# Neural-network predictions for known or invented materials

At the ML-PBEsol with spin–orbit coupling level, Ti3Cu4Ge2 (titanium copper germanide) (P-62m) shows an intrinsic resistivity at 300 K of 100 μΩ-cm.
According to ML-r2SCAN, Lu2HfSc3 (P4/mmm) has an intrinsic resistivity at 300 K of 83 μΩ-cm.
According to ML-r2SCAN, Ba2MgAg7 (P-4m2) has an intrinsic resistivity at 300 K of 22.1 μΩ-cm.
According to ML-r2SCAN, YGa3Ge3Pt2 (Cmcm) has an intrinsic resistivity at 300 K of 41.4 μΩ-cm.
At the ML-r2SCAN level, Ho3Pd6As2 (Im-3m) shows an intrinsic resistivity at 300 K of 78 μΩ-cm.
At the ML-r2SCAN level, Sr3La2Ga14Cu13Rh6 (P-3m1) shows an intrinsic resistivity at 300 K of 35.8 μΩ-cm.
At the ML-r2SCAN level, Ir5O5Y (C2/m) shows an intrinsic resistivity at 300 K of 34.5 μΩ-cm.
According to ML-r2SCAN, GdV2TcB2C3 (Pmmn) has an intrinsic resistivity at 300 K of 59 μΩ-cm.
According to ML-r2SCAN, Ca2N (R-3m) has an intrinsic resistivity at 300 K of 9.4 μΩ-cm.
According to ML-PBEsol with spin–orbit coupling, the Th-Pt-Hf compound ThPtHf (P-62m) has an intrinsic resistivity at 300 K of 62 μΩ-cm.
According to ML-r2SCAN, HfZr2Pd2Cu2As4 (Pm) has an intrinsic resistivity at 300 K of 78 μΩ-cm.
At the ML-r2SCAN level, CaAu4O6 (calcium gold oxide) (P4/mmm) shows an intrinsic resistivity at 300 K of 31.2 μΩ-cm.
At the ML-r2SCAN level, TiMo2C2 (R-3m) shows an intrinsic resistivity at 300 K of 23.5 μΩ-cm.
At the ML-PBEsol level, Sr6Zn4Ga2Si3Rh15 (Cmm2) shows an intrinsic resistivity at 300 K of 32.2 μΩ-cm.
According to ML-PBEsol, Ti6ZnIn (P-6m2) has an intrinsic resistivity at 300 K of 98 μΩ-cm.
According to ML-r2SCAN, HoTi10ZnSb2As6 (C222) has an intrinsic resistivity at 300 K of 63 μΩ-cm.